Every entry in this file is a machine-learned estimate of what the listed functional would return, not a calculated or measured result. Some random noise has been added.

Next is the Pt(111)/YF3(010) (β-YF3 structure) stack with 3.6 atoms/nm² of S between the layers (remark: not checked against measurements), where surrogate r2SCAN puts the impurity-modified work of separation at 0.01 J/m2.
This section concerns the complex formed when one B atom in an interstitial position joins the SiV complex in germanium, whose sequential binding energy (energy with which the preformed neutral cluster holds one further neutral interstitial) in surrogate HSE06 is 6.15 eV.
Checked the surrogate HSE06 total vacancy-dopant binding energy for the vacancy-centred InSeV cluster in silicon (remark: all defects neutral) and got 4.94 eV.
The separation energy per unit area (after relaxation, impurity kept on the side that minimizes the energy) for Nb2O5(111) (B-type pentoxide structure) coated with Ag(001), with 10.9 atoms of B per square nanometre at the boundary (remark: this method failed a lab check: a work of adhesion's change between two substrates), according to surrogate r2SCAN+rVV10, is about 1.21 J/m².
For reference, the surrogate r2SCAN segregation energy per atom (most stable interface position minus a position inside the semiconductor) for the Cr interstitial at an interface site in the La/Ge(110) stack (remark: an idealized interface) is -2.41 eV.
Modelling Rh(001) bonded to zircon-type ScPO4(100) with N at an areal density of 7.0 nm^-2 in between (remark: this method failed a lab check: a work of adhesion's change between two substrates) with surrogate r2SCAN+rVV10, one finds that the interfacial work of separation (both surfaces relaxed, impurity retained by the one that binds it more strongly) is 0.8 J/m2.
Applied to one Si atom in place of a host Ge atom at the Ge(001) face beneath a layer of amorphous Al2Si2O7 (remark: an idealized interface; a learned potential made the glass), surrogate r2SCAN gives the bulk-to-interface segregation energy as about -3.0 eV.
